Estimates for ideal, clean interfaces

| Compound | Functional | Work of separation W_sep [J/m2] |
|---|---|---|
| tetragonal TiAl3(101) on a hexagonal AuSn(10-11) substrate | ML-r²SCAN+rVV10 | 2.54 |
| P4/nmm NdOCl(001) on Cmc21 SrBi2Ta2O9(100) | ML-r²SCAN+rVV10 | 0.8 |